Rough figures, taken from calculations and perturbed at random

approximate HSE06 predicts that As at a Si site paired with a missing Si atom in 4H-SiC (remark: As_Si–v_Si can rearrange into a lower defect; v_Si can rearrange into a lower defect) has a binding energy of the -2 complex of 1.47 eV. approximate HSE06 predicts that a complex of one Cu atom in an interstitial position and the S_O substitutional defect at nearest-neighbour separation in monoclinic HfO2 in P21/c (remark: a level of S_O–Cu_i may be missing) has a pair binding energy at total charge +1 of 0.82 eV. approximate HSE06 gives one Be atom in an interstitial position next to Zn occupying one Ga site in wurtzite GaN in P63mc a binding energy of the +1 complex of 1.05 eV. approximate HSE06 predicts that a Si_Al substitution beside substitutional silicon on the aluminum sublattice in wurtzite AlN has a reaction energy gain for Si_Al(+1) + Si_Al(+1) → Si_Al–Si_Al(+2) of -1.07 eV.